ML-r²SCAN+rVV10 predicts that Pb2TlO2I (P2_1/m) has a hole eff. mass of 1.62 mₑ.

ML-r²SCAN+rVV10 with HSE06 band edges gives F on Se's site in AuGaP2Se6 (P-31c) (in the growth that favours it most) (remark: further charges may be stable) a formation energy (E_F = E_g/2) of 0.98 eV.

ML-r2SCAN predicts that a-Al–Si–Sc–O–N (25.1 at.% Al, 13.2 at.% Si, 2.9 at.% Sc, 40 at.% O and 18.8 at.% N) (remark: a learned potential made the glass) has an estimated bandgap with tail states of 3.20 eV.

an ML model of the study of adsorption in HSE06 (starting from r²SCAN's structures) gives the (120) surface of In3Cu5Ag10Te3 (C2/m) a hydrogen adsorption energy calculated with the HSE06 hybrid functional of 0.02 eV.

ML-r2SCAN gives the (10-17) surface of VPtTe2 (R-3m) an electron work function of 4.68 eV.

ML-r²SCAN+rVV10 gives amorphous Y61Ti33Si6 oxide (remark: a learned potential made the glass) a formation energy E_f of -3.67 eV/atom.

ML-DD-RSH-CAM predicts that W replacing Sb in Bi3SbO7 (P-1) (remark: further charges may be stable) has a (+/0) thermodynamic transition level above the valence band edge of 2.92 eV.

ML-r²SCAN+rVV10 gives AlCd2AgTe4 (I-42m) (calculated at 300 K) an isotopically pure lattice thermal conductivity of 2.04 W/(m·K).